Q: What does ML-r²SCAN give for Li2Tm4HI9 in C2/m (remark: 4f moments left out)?
A: The magnetic moment is 0.000 Bohr magnetons per atom.

Task: estimate the ML-r²SCAN, against HSE06's band edges result for interstitial Se in Zn3Mo2O9 in P21/m.
Answer: deepest defect level measured from the nearest band edge 1.97 eV

Q: What does ML-r²SCAN give for barium aluminum oxide (Ba2Al6O11) in Pnnm?
A: The electron polaron binding energy E_p is 161 meV.

Q: What does ML-r²SCAN give for intermetallic Zr5VZn4 in P4/mmm?
A: The maximum integrated spin magnetization within an atomic sphere is 2.28 Bohr magnetons.